About these data: all values are estimated by a machine-learned model of the named method and are neither calculated nor measured. Some random noise has been added.

With exchange and correlation described by ML-r2SCAN+rVV10, the film-substrate work of separation (including relaxation, with the impurity remaining on the surface where it is more stable) for CoAl(110) on B-terminated aluminium diboride-structured ScB₂(0001) with O impurities at 3.5e14 cm⁻² between them (remark: this method has passed no lab check, and failed one on pairs that react) is about 3.00 J/m2.
Checked the ML-r2SCAN work of separation (relaxed separated slabs minus the joined interface, per unit area, with the impurity on its preferred side) for the Sn(100)/rock salt-structured TaC(001) junction incorporating a sheet density of 1.0e15 P atoms per cm² (remark: not checked against measurements) and got 0.42 J/m2.
ML-HSE06 | the niobium–rhenium complex (Nbᵢ–Re_In) in InP (indium monophosphide) | binding energy (positive if they attract) (between neutral defects) | 1.8 eV
The best-site segregation energy obtained with ML-r2SCAN for a single Cu interstitial at the plane of contact between Rh (fcc) and Si(111) (remark: an idealized interface) is -1.2 eV.
Here the binding energy (positive if they attract) (between neutral defects) for a S interstitial paired with a Ta interstitial in diamond-cubic germanium is given by ML-HSE06 as 0.9 eV.
With ML-HSE06, the pair binding energy for neutral defects (energy cost of separating the pair) for the oxygen–scandium complex (Oᵢ–Sc(Ge)) in zinc-blende SiGe (F-43m, No. 216, ordered alloy) is 1.6 eV.
The value we adopt for the ML-HSE06 binding energy (neutral pair from neutral constituents, isolated defects minus complex) of Ag on Si's site next to O on Si's site in zinc-blende SiGe (F-43m, an ordered alloy) is about 1.3 eV.
We report the ML-r2SCAN segregation energy (energy change on moving the dopant from inside the semiconductor to its most stable interface site) for interstitial N at the interface of Si(100) with an overlayer of PtSn₂ (remark: an idealized interface) as -2.6 eV.
Note on RuAl(110) bonded to ZrO₂(111) (baddeleyite type) with 8.1e14 atoms/cm² of C in between (remark: not checked against measurements): relaxed work of separation (impurity left on the energetically preferred surface) with ML-r2SCAN is 0.5 J/m2.
Turning to a Te–S defect pair (Te(Ge)–S(i)) in Ge, the ML-HSE06 pair binding energy for neutral pair from neutral constituents (energy released on pairing) amounts to 0.72 eV.
At the ML-r2SCAN level, the relaxed film-substrate work of separation for rock salt-structured ZrN(110) coated with Mo(110), with 4.5e14 Si atoms per square centimetre at the boundary (remark: not checked against measurements) is 3.2 J/m2.
For the sequential binding energy (energy with which the preformed neutral cluster holds one further neutral interstitial) for the complex formed when interstitial N joins a vacancy whose nearest neighbours include four N in diamond cubic elemental silicon, the ML-HSE06 value is 1.74 eV.
The relaxed work of separation (cost per unit area of detaching the film, with the impurity on the more favourable face) obtained with ML-r2SCAN+rVV10 for CuAu(101)/anti-CdI2-structured Ta₂C(01-11) with C at 0.12 monolayer coverage between film and substrate (remark: this method has passed no lab check, and failed one on pairs that react) is 2.8 J/m2.
[ML-HSE06] The binding energy of the complex (> 0 is attractive) for neutral pair from neutral constituents for N on As's site next to Se on As's site in zinc-blende AlAs (F-43m) is 0.9 eV.
